Values estimated by a neural network for possibly hypothetical materials (not first-principles results)

With ML-r2SCAN, we obtain for In2Mg3Te2S4 (#166) (at 300 kelvin) a monoisotopic lattice thermal conductivity of 2.84 W/(m·K).
With ML-r2SCAN, we obtain for Y5Ac3O12 (#230) (at 300 kelvin) a monoisotopic lattice thermal conductivity of 2.96 W/(m·K).
With ML-r2SCAN, we obtain for LaCsS2 (#166) an average lattice thermal conductivity κ_L at 300 K without isotope scattering (Boltzmann transport equation, r2SCAN) of 2.80 W/(m·K).
Calculations on Sn2Sr3S7 (#55) (temperature: 300) with ML-r2SCAN yield an average lattice thermal conductivity κ_L at 300 K without isotope scattering (Boltzmann transport equation, r2SCAN) of 1.75 W/(m·K).
With ML-r2SCAN, we obtain for Cr3AlCd2S8 (#166) (at 300 kelvin) a monoisotopic lattice thermal conductivity of 11.4 W/(m·K).
With ML-r2SCAN, we obtain for IrNd2K2O7 (#167) (at 300 kelvin) a monoisotopic lattice thermal conductivity of 2.53 W/(m·K).
Calculations on InSbAs3Se7S2 (P-1) with ML-r2SCAN yield an average lattice thermal conductivity κ_L at 300 K without isotope scattering (Boltzmann transport equation, r2SCAN) of 0.68 W/(m·K).
With ML-r2SCAN, we obtain for Rb2SrSe2O6 (#166) an average lattice thermal conductivity κ_L at 300 K without isotope scattering (Boltzmann transport equation, r2SCAN) of 1.12 W/(m·K).
Calculations on CoKB3O6 (#20) (at 300 kelvin) with ML-r2SCAN yield a monoisotopic lattice thermal conductivity of 2.01 W/(m·K).
With ML-r2SCAN, we obtain for FeGeO4H (#9) (temperature: 300) an average lattice thermal conductivity κ_L at 300 K without isotope scattering (Boltzmann transport equation, r2SCAN) of 11.9 W/(m·K).
With ML-r2SCAN+U, we obtain for PdFeLa2O6 (#12) (at 300 kelvin) a monoisotopic lattice thermal conductivity of 4.2 W/(m·K).
Calculations on Cd8Sc2Te7S4 (#2) (at 300 kelvin) with ML-r2SCAN+rVV10 yield a monoisotopic lattice thermal conductivity of 1.08 W/(m·K).
Calculations on Cd4Zn2Nb3N9 (#5) with ML-r2SCAN yield an average lattice thermal conductivity κ_L at 300 K without isotope scattering (Boltzmann transport equation, r2SCAN) of 10.2 W/(m·K).
With ML-r2SCAN, we obtain for UCe2S6 (#71) (at 300 kelvin) a monoisotopic lattice thermal conductivity of 3.6 W/(m·K).
With ML-r2SCAN, we obtain for ScYRbKO4 (#82) an average lattice thermal conductivity κ_L at 300 K without isotope scattering (Boltzmann transport equation, r2SCAN) of 3.02 W/(m·K).
Calculations on BVO4 (#141) with ML-r2SCAN yield an average lattice thermal conductivity κ_L at 300 K without isotope scattering (Boltzmann transport equation, r2SCAN) of 22.5 W/(m·K).
With ML-r2SCAN, we obtain for Zn4(CN2)N2 (Pnma) (at 300 K) a monoisotopic lattice thermal conductivity of 2.38 W/(m·K).
With ML-r2SCAN, we obtain for LuTaO4 (lutetium tantalate) (#15) an average lattice thermal conductivity κ_L at 300 K without isotope scattering (Boltzmann transport equation, r2SCAN) of 5.7 W/(m·K).
With ML-r2SCAN+rVV10, we obtain for InNaGeAs2 (#160) (temperature: 300) an average lattice thermal conductivity κ_L at 300 K without isotope scattering (Boltzmann transport equation, r2SCAN) of 3.5 W/(m·K).
With ML-r2SCAN, we obtain for Ga8Ra8O19 (#12) an average lattice thermal conductivity κ_L at 300 K without isotope scattering (Boltzmann transport equation, r2SCAN) of 1.14 W/(m·K).
With ML-r2SCAN, we obtain for ZnSiO3 (Cm) (temperature: 300) an average lattice thermal conductivity κ_L at 300 K without isotope scattering (Boltzmann transport equation, r2SCAN) of 5.6 W/(m·K).
Calculations on CaPb5Se6 (#12) (at 300 kelvin) with ML-r2SCAN+rVV10 yield a monoisotopic lattice thermal conductivity of 1.19 W/(m·K).
Calculations on NiSn2P2O8 (#2) (at 300 kelvin) with ML-r2SCAN yield a monoisotopic lattice thermal conductivity of 1.79 W/(m·K).
Calculations on Cd3Li6Ge3Te4S8 (#33) with ML-r2SCAN yield an average lattice thermal conductivity κ_L at 300 K without isotope scattering (Boltzmann transport equation, r2SCAN) of 2.10 W/(m·K).
Calculations on Cd2Rb2K2Se7S2 (#9) (temperature: 300) with ML-r2SCAN+rVV10 yield an average lattice thermal conductivity κ_L at 300 K without isotope scattering (Boltzmann transport equation, r2SCAN) of 0.35 W/(m·K).
With ML-r2SCAN, we obtain for Ca2YbMoO4F5 (P2/c) (at 300 K) a monoisotopic lattice thermal conductivity of 1.85 W/(m·K).
With ML-r2SCAN, we obtain for Sn3BaO4 (#190) an average lattice thermal conductivity κ_L at 300 K without isotope scattering (Boltzmann transport equation, r2SCAN) of 3.6 W/(m·K).
With ML-r2SCAN+U, we obtain for FeDy2AsO7 (#74) (at 300 kelvin) a monoisotopic lattice thermal conductivity of 3.21 W/(m·K).
Calculations on C16H8F2N2O2 (#14) (at 300 kelvin) with ML-r2SCAN+rVV10 yield a monoisotopic lattice thermal conductivity of 2.01 W/(m·K).
Calculations on C14H19N7 (#2) with ML-r2SCAN+rVV10 yield an average lattice thermal conductivity κ_L at 300 K without isotope scattering (Boltzmann transport equation, r2SCAN) of 1.43 W/(m·K).
Calculations on SnC2NH8I3 (P1) (at 300 K) with ML-r2SCAN yield a monoisotopic lattice thermal conductivity of 0.73 W/(m·K).
Calculations on Al2ZnTe2O2 (#1) (at 300 kelvin) with ML-r2SCAN+rVV10 yield a monoisotopic lattice thermal conductivity of 6.3 W/(m·K).